Li2V3TeO6 (Pm), Li/Te site exchange, charge: 0 by ML-r²SCAN → energy cost of swapping two nearby atoms 1.41 eV
SrZnOS (strontium zinc oxysulfide) (Cmc2_1), Sr/Zn site exchange, charge: 0 by ML-r²SCAN → energy cost of swapping two nearby atoms 2.91 eV
Sc6BiSb2Se3 (I4/mmm), Sc and Sb on each other's sites, charge: 0 by ML-r²SCAN → energy cost of swapping two nearby atoms 4.88 eV
ScRhIn5 (P4/mmm), In/Rh site exchange, charge: 0 by ML-r²SCAN → energy cost of swapping two nearby atoms 2.16 eV
LiGeTaO5 (P2_1/c), Ta/Ge site exchange, charge: 0 by ML-r²SCAN → energy cost of swapping two nearby atoms 1.39 eV
MgSiO3 (magnesium metasilicate) (R-3), Si/Mg site exchange, charge: 0 by ML-r²SCAN → energy cost of swapping two nearby atoms 4.26 eV
MgNiSc4 (Pmma), Sc/Mg site exchange, charge: 0 by ML-r²SCAN → energy cost of swapping two nearby atoms 0.56 eV
LaY2ScS4 (P2), S/La site exchange, charge: 0 by ML-r2SCAN+rVV10 → energy cost of swapping two nearby atoms 6.67 eV
Fe6O5F7 (P1), Fe and O on each other's sites, charge: 0 by ML-r2SCAN+U → energy cost of swapping two nearby atoms 4.36 eV
Sr3Si2O7 (Ima2), Sr/Si site exchange, charge: 0 by ML-r²SCAN → energy cost of swapping two nearby atoms 5.46 eV
Sr2Ca6Ru (Fm-3m), Ca/Ru site exchange, charge: 0 by ML-r²SCAN → energy cost of swapping two nearby atoms 2.01 eV
Li5NBr2 (Immm), Br/Li site exchange, charge: 0 by ML-r²SCAN → energy cost of swapping two nearby atoms 3.96 eV
Mn3Se (P6_3/mmc), Mn/Se site exchange, charge: 0 by ML-r²SCAN → energy cost of swapping two nearby atoms 2.33 eV
Na2Ba2UO2Se4 (P-1), Ba/Na site exchange, charge: 0 by ML-r²SCAN → energy cost of swapping two nearby atoms 0.80 eV
Sc2PbS (R3m), Sc and S on each other's sites, charge: 0 by ML-r²SCAN → energy cost of swapping two nearby atoms 5.39 eV
HfFeB3 (Cmcm), Fe/Hf site exchange, charge: 0 by ML-r²SCAN → energy cost of swapping two nearby atoms 3.54 eV